Machine-learning estimates, not calculations

According to ML-predicted r2SCAN+rVV10, Pm-3m Ti3AlN(100) on Pm-3m NbO(100) has an ideal work of separation of 4.97 J/m^2.
At the ML-predicted r2SCAN+rVV10 level, the MoP2(010)/GaO2H(100) interface (remark: this method failed a lab check: work of separation) shows an ideal work of separation of 0.2 J/m^2.
At the ML-predicted r2SCAN+rVV10 level, the HfS3(001)/GdTaO4(001) interface shows an ideal work of separation of 0.31 J/m^2.
According to ML-predicted r2SCAN+rVV10, the Ta5B6(010)/Mg2Sn(110) interface (remark: this method failed a lab check: work of separation) has an ideal work of separation of 2.39 J/m^2.
At the ML-predicted r2SCAN+rVV10 level, the Mg2Ge(110)/HfSiO4(101) interface shows an ideal work of separation of 1.56 J/m^2.
At the ML-predicted r2SCAN+rVV10 level, the YCuS2(100)/InN(11-20) interface shows an ideal work of separation of 1.05 J/m^2.
At the ML-predicted r2SCAN+rVV10 level, Rh(111) on C(110) (diamond structure) (remark: this method failed its lab check) shows an ideal work of separation of 5.02 J/m^2.
At the ML-predicted r2SCAN+rVV10 level, the GdAlO3(100)/ScTaO4(110) interface shows an ideal work of separation of 2 J/m^2.